Surrogate-model predictions

compound & symmetry & system & theory & remark & result \\
\hline
3C-SiC & F-43m & Se on C's site next to interstitial Na & ML-DFT-HSE06 & - & binding energy (positive if they attract) (Se_C(+2) + Na_i(+1) → Se_C–Na_i(+3)) -0.9 eV \\
corundum (Al2O3) & - & La-Ga pair (La_Al–Ga_Al) & ML-DFT-HSE06 & - & binding energy (positive if they attract) (Ga_Al(0) + La_Al(+2) → Ga_Al–La_Al(+2)) 0.18 eV \\
HfZrO4 & Pc & Sb on Zr's site next to interstitial C, an ordered alloy & estimated DFT-HSE06 & shallow levels aren't counted & transition level above valence band (+3/+1) 2.92 eV \\
monoclinic Ga2O3 & - & Li-K pair (Li_i–K_i) & estimated DFT-HSE06 & - & binding energy (positive if they attract) (between neutral defects) -0.19 eV \\
Si-I & - & Na-Li pair (Na_i–Li_i) & estimated DFT-HSE06 & shallow levels aren't counted & transition level above valence band (+2/0) 0.98 eV \\
α-quartz GeO2 & P3121 & Te on O's site next to Ti on Ge's site & estimated DFT-HSE06 & shallow levels aren't counted & transition level below conduction band (+5/+4) 5.33 eV \\
InGaZnO4 & P2/m & Mg on In's site next to Sc on In's site, an ordered alloy & ML-estimated DFT-HSE06 & - & binding energy (positive if they attract) (Mg_In(+1) + Sc_In(0) → Mg_In–Sc_In(+1)) 0.18 eV \\
monoclinic HfO2 & - & Mn-N pair (Mn_i–N_O) & ML-estimated DFT-HSE06 & - & binding energy (positive if they attract) (between neutral defects) 2.73 eV \\
C54 Si2Ti & Fddd, No. 70 & Se–vacancy pair moving on the Si sublattice & ML-predicted DFT-r2SCAN & - & migration barrier 1.01 eV \\
2H-Se2W & - & Be-Mg pair (Be_i–Mg_W) & estimated DFT-HSE06 & - & binding energy (positive if they attract) (between neutral defects) 3.38 eV \\
cubic MgO & Fm-3m, No. 225 & S-Cd pair (S_O–Cd_Mg) & surrogate DFT-HSE06 & - & binding energy (positive if they attract) (Cd_Mg(-1) + S_O(0) → Cd_Mg–S_O(-1)) 0.43 eV \\
rock-salt CTi & Fm-3m, No. 225 & Fe–vacancy pair moving on the Ti sublattice & ML-DFT-r2SCAN & - & migration barrier 4.37 eV \\
bixbyite O3Sc2 & Ia-3, No. 206 & W_i migration, q = 0 & ML-estimated DFT-HSE06 & - & migration barrier 2.17 eV \\
diamond (C) & - & Te-Bi pair (Te_C–Bi_C) & ML-estimated DFT-HSE06 & - & binding energy (positive if they attract) (Bi_C(-1) + Te_C(0) → Bi_C–Te_C(-1)) 1.24 eV \\
2H-MoS2 & P63/mmc, No. 194 & Mn-W pair (Mn_i–W_Mo) & ML-estimated DFT-HSE06 & - & binding energy (positive if they attract) (W_Mo(0) + Mn_i(+2) → W_Mo–Mn_i(+2)) 0.02 eV \\
cubic AsGa & - & Na-F pair (Na_i–F_As) & ML-DFT-HSE06 & - & binding energy (positive if they attract) (Fermi level at mid-gap) 0.4 eV \\